{"formula": "monoclinic MnAs4S7", "sg": "#12", "xc": "ML-r²SCAN+rVV10", "modulus of elasticity [GPa]": 59}
{"formula": "orthorhombic Rb2NaGa3Te6", "sg": "#72", "xc": "ML-r²SCAN+rVV10", "modulus of elasticity [GPa]": 25.6}
{"formula": "hexagonal Ag2Ta2(V2O7)3", "sg": "#176", "xc": "ML-r2SCAN meta-GGA", "modulus of elasticity [GPa]": 62}
{"formula": "tetragonal CoNi5As", "sg": "#119", "xc": "ML-r²SCAN+rVV10", "modulus of elasticity [GPa]": 206}
{"formula": "orthorhombic potassium hypomanganate (K3MnO4)", "sg": "#42", "xc": "ML-r²SCAN+U", "modulus of elasticity [GPa]": 44.6}
{"formula": "tetragonal Sc2CoHf", "sg": "#123", "xc": "ML-r2SCAN meta-GGA", "modulus of elasticity [GPa]": 129}
{"formula": "monoclinic CaAl3Ge", "sg": "#8", "xc": "ML-r2SCAN meta-GGA", "modulus of elasticity [GPa]": 71}
{"formula": "hexagonal YNi4B", "sg": "#191", "xc": "ML-r2SCAN meta-GGA", "modulus of elasticity [GPa]": 217}